Within ML-DFT-r2SCAN, La3Cu2Ge4 in C2/m is found to have a spectral width of the indefinite-permittivity range of 0.000 eV. the Th-Ag compound ThAg5 in P6/mmm, #191 was studied in ML-DFT-r2SCAN, where its spectral width of the indefinite-permittivity range equals 0.000 eV. the K-Rb-Cd-Au compound K25Rb8Cd20Au12 in Cm, #8 was studied in ML-DFT-r2SCAN, where its spectral width of the indefinite-permittivity range equals 0.000 eV. Within ML-r²SCAN+rVV10, Sr2AgSb2 (strontium silver antimonide) in C2/m, #12 is found to have a spectral width of the indefinite-permittivity range of 0.000 eV. Within ML-DFT-r2SCAN, the Sn-Ir-Zn compound SnIr2Zn2 in I4/mmm, #139 is found to have a spectral width of the indefinite-permittivity range of 0.000 eV. Zr3Co2O7 in I4/mmm was studied in ML-r²SCAN+U, where its spectral width of the indefinite-permittivity range equals 0.608 eV. Sr2Pd3ZnSb4 in P-4m2 was studied in ML-DFT-r2SCAN, where its spectral width of the indefinite-permittivity range equals 0.000 eV. the Zr-Pd-Au compound Zr8PdAu2 in C2/m, #12 was studied in ML-DFT-r2SCAN, where its spectral width of the indefinite-permittivity range equals 0.000 eV. Within ML-DFT-r2SCAN, the Y-Pt-Ga-Bi compound Y2Pt4Ga3Bi in R3m, #160 is found to have a spectral width of the indefinite-permittivity range of 0.000 eV. Within ML-DFT-r2SCAN, the Al-Os-In compound AlOsIn in P63/mmc, #194 is found to have a spectral width of the indefinite-permittivity range of 0.000 eV. Ba3Pd4Sb4 in C2/m was studied in ML-r²SCAN+rVV10, where its spectral width of the indefinite-permittivity range equals 0.000 eV. Within ML-DFT-r2SCAN, Mg4NiPt in P4/mcc is found to have a spectral width of the indefinite-permittivity range of 0.000 eV. Ga2SiRhAu10 in I4/mmm, #139 was studied in ML-DFT-r2SCAN, where its spectral width of the indefinite-permittivity range equals 0.000 eV. Sc2TiRh4Al in I4/mmm was studied in ML-DFT-r2SCAN, where its spectral width of the indefinite-permittivity range equals 0.000 eV. Within ML-DFT-r2SCAN, Ru5In2B4 (ruthenium indium boride) in Cm, #8 is found to have a spectral width of the indefinite-permittivity range of 0.000 eV. the Ba-Mn-In compound BaMn3In in Cm, #8 was studied in ML-DFT-r2SCAN, where its spectral width of the indefinite-permittivity range equals 0.000 eV. Within ML-DFT-r2SCAN, In6SnGe15Pd2 in I4/mmm, #139 is found to have a spectral width of the indefinite-permittivity range of 0.000 eV. the Pd-Pt-Y compound Pd5Pt6Y in Immm, #71 was studied in ML-DFT-r2SCAN, where its spectral width of the indefinite-permittivity range equals 0.000 eV. Rh2AgAs (rhodium silver arsenide) in Cmcm, #63 was studied in ML-DFT-r2SCAN, where its spectral width of the indefinite-permittivity range equals 0.000 eV. the Zr-Ta-Co-Cu compound ZrTa3CoCu in Fmm2, #42 was studied in ML-DFT-r2SCAN, where its spectral width of the indefinite-permittivity range equals 0.000 eV. Within ML-DFT-r2SCAN, the Rh-Zn-Al compound RhZnAl4 in I41/amd, #141 is found to have a spectral width of the indefinite-permittivity range of 0.000 eV. Hf3NbN2 (hafnium niobium nitride) in C2/m, #12 was studied in ML-DFT-r2SCAN, where its spectral width of the indefinite-permittivity range equals 0.000 eV. Within ML-DFT-r2SCAN, the Ba-Zn-Cu-Ag compound Ba4Zn8Cu3Ag9 in Pm, #6 is found to have a spectral width of the indefinite-permittivity range of 0.000 eV. Within ML-DFT-r2SCAN, YRu2Ag5 in Immm is found to have a spectral width of the indefinite-permittivity range of 0.000 eV.